F-43m YPtSb (100)/Fm-3m SrTe (100) stack / ML-r2SCAN+rVV10 (remark: this method failed a lab check) / ideal work of separation 0.97 J/m²
Sc$_{2}$Mg$_{3}$Ag$_{2}$ (C2/m), interchange of one Mg atom and one Ag atom, charge: 0 / ML-r2SCAN / energy required to interchange two atoms on nearby lattice sites 0.46 eV
PbHfO3/La0.5Bi0.5Al0.25Lu0.75O3 on NaSbO3(001) / an ML model of a dielectric-dependent hybrid + spin-orbit coupling (remark: this method failed a lab check) / CBO (La$_{0.5}$Bi$_{0.5}$Al$_{0.25}$Lu$_{0.75}$O$_{3}$ relative to PbHfO$_{3}$) 0.81 eV
Mg$_{2}$TaN$_{3}$ (C2/c), evaluated at temperature T = 300 K / ML-r2SCAN / phonon thermal conductivity of the isotopically pure crystal 21.6 W/m·K
MnCoPtAl (P4/nmm), neutral Pt vacancy defect, Pt-rich growth conditions / ML-r2SCAN / E$_{f}$ 2.36 eV
SiSbH$_{8}$NF$_{6}$ (P-1) / ML-HSE06 / predicted band-gap energy 6.04 eV
Te3Rh9Pb4S4 (P-3m1), Rh and Te on each other's sites, charge: 0 / ML-r2SCAN+rVV10 / energy required to interchange two atoms on nearby lattice sites 2.89 eV
Re (P63/mmc), dilute S solute / ML-r2SCAN / impurity solution energy relative to its pure element 1.93 eV
Cu$_{3}$In$_{2}$GaSe$_{6}$ (C2), Pd on the Cu site / an ML model of the study of a defect (r2SCAN, against HSE06's band edges) (remark: further charges may be stable) / defect formation energy at mid-gap under the most favorable growth conditions 1.02 eV
In0.25Ga0.75As/AlAs on InP(001) / ML-HSE06 + spin-orbit coupling (remark: this method failed a lab check) / CBO (AlAs relative to In$_{0.25}$Ga$_{0.75}$As) 0.55 eV
Zn5As2Cl4 (C222), (021) surface / ML-r2SCAN+rVV10 / surface energy per unit area 0.42 J/m²
amorphous SiO$_{2}$/HfO$_{2}$ interface modified by an oxide layer of 75 at.% V and 25 at.% Lu on a cation basis / ML-r2SCAN (remark: a learned potential made the glass; this method failed a lab check; the HfO2 is largely crystalline) / Vth change -0.147 V
ZnAl$_{4}$Se$_{5}$ (P-3m1) / ML-r2SCAN / electronic contribution to the dielectric constant from r2SCAN 5.83
In$_{2}$Fe$_{5}$Bi$_{2}$N (R-3m) / ML-r2SCAN / Drude plasma energy ħΩ_p 2.55 eV
YZr$_{6}$NbN$_{8}$ (Fm-3m), neutral N vacancy defect, N-rich growth conditions / ML-r2SCAN / E$_{f}$ 2.51 eV
MoSeS (R3m), N on S's site, in the growth that favours it most / ML-r2SCAN+rVV10 with HSE06 band edges (remark: further charges may be stable) / formation energy for E$_{F}$ in the middle of the band gap 1.10 eV
ZnSi4Ni3Ir4 (P63) / ML-r2SCAN / direction-averaged coefficient of linear thermal expansion (CLTE) at 300 K 8.3 ppm/°C
IrSn$_{2}$/Si (110) Schottky contact, with interfacial Ge / ML-r2SCAN with HSE06 band edges (remark: this method failed a lab check) / Schottky barrier Φ$_{n}$ 0.63 eV
AgMn2TaTe4 (P-42m) / ML-r2SCAN / electronic dielectric constant 7.79
GeC (R3m), B on C's site / ML-HSE06 (remark: further charges may be stable) / acceptor ionization energy (0/-) 0.57 eV
CsKSnCl$_{6}$ (P312) / ML-r2SCAN / predicted band-gap energy 3.77 eV
Ag$_{2}$Al$_{2}$TeSe$_{3}$ (C2), Ag vacancy defect / ML-HSE06 (remark: further charges may be stable) / acceptor ionization energy (0/-) 0.12 eV
K2W2O7 (P21/c), (100) surface, from the bulk band edges / ML-HSE06 / ionization energy 5.58 eV
amorphous 40B$_{2}$O$_{3}$–33.3HfO$_{2}$–15.8Al$_{2}$O$_{3}$–10.8Ga$_{2}$O$_{3}$ (mol%) / ML-r2SCAN+rVV10 (remark: a learned potential made the glass) / Young's modulus (Y) 87 GPa
BaSr$_{3}$Pd$_{2}$O$_{4}$F$_{4}$ (P4mm) / ML-r2SCAN / formation energy per atom -2.81 eV atom⁻¹
NiGa$_{2}$O$_{4}$ (Fd-3m) / ML-r2SCAN+U / hole effective mass m$_{h}$* 3.22 m₀
Al0.875Ga0.125P0.8125Sb0.1875/In0.5625Ga0.4375As on GaAs(001) / ML-HSE06 + spin-orbit coupling (remark: this method failed a lab check) / CBO (In$_{0.5625}$Ga$_{0.4375}$As relative to Al$_{0.875}$Ga$_{0.125}$P$_{0.8125}$Sb$_{0.1875}$) -0.27 eV
Nb$_{2}$SrO$_{5}$ (P-6m2) / ML-r2SCAN+U / formation energy per atom -2.92 eV atom⁻¹
KNa$_{3}$Au$_{2}$Bi$_{2}$ (Pm) / ML-r2SCAN / B$_{0}$ 22.0 GPa
P$_{2}$O$_{5}$ (C2/m) / ML-r2SCAN / static k value 5.71
NiP$_{3}$/SiGe (100) Schottky contact / ML-r2SCAN with HSE06 band edges (remark: this method failed a lab check) / Schottky barrier Φ$_{n}$ 0.51 eV
NbAl3 on CdS(10-10) / ML-r2SCAN / γ$_{int}$ 0.86 J/m²